At the ML-HSE06+D3 level, monoclinic Pb₇Ti₁₂GeO₃₂ in Cm shows an estimated band-gap energy (incl. SOC) of 2.74 eV.
According to ML-r2SCAN, trigonal Ti₄TaOs in P3m1 has an estimated band-gap energy (incl. SOC) of 0.00 eV.
According to ML-HSE06, cubic NaCaAs in F-43m has an estimated band-gap energy (incl. SOC) of 2.22 eV.
At the ML-HSE06 level, monoclinic Ge₂IBr₃ in C2/m shows an estimated band-gap energy (incl. SOC) of 2.66 eV.